Estimates, from a fitted model

For each compound: ML-estimated band gap [electron volts]; ML-estimated compression modulus [GPa]; ML-estimated thermal conductivity k [W/(m K)]; ML-estimated low-frequency dielectric constant; ML-estimated shear modulus [GPa]
Li2.59Ag0.41P: 1.64 39 2.9 12.8 32.1
InP0.4Sb0.6: 0.39 57 5.4 15.7 26.3
PAu (P21/c): 1.08 65 4.3 14.0 24.2
ZrNbN3: 1.55 230 7.7 57 113
Cd3In2Se6 (P3m1): 1.73 42 1.8 11.3 14.5
BaNbPO2: 1.02 100 2.7 42.6 60
Cr1.23Co0.77N0.66O2.28: 1.91 180 6.3 13.2 81
Mg3As1.6Bi0.4: 0.83 51 1.6 22.0 22.0
Ag3SCl: 1.23 48 0.36 15.2 10.4
Pr0.06Lu0.94PO4: 8.53 160 7.1 8.3 69
Ag2GeSb2Se6: 1.26 31 0.34 32.9 13.7
Nb0.7Ta0.3NO: 2.01 280 5.2 32.1 125
Bi0.01Te0.003Zn0.999Se0.991: 2.55 63 10 9.3 27.9
P2O3F6: 7.77 11 2.2 3.08 7.4
Cs3Zn3HCl8O: 5.90 15 0.54 5.9 7.2
CsCd13Ga5Se15S6: 2.17 41 1.3 9.8 16.8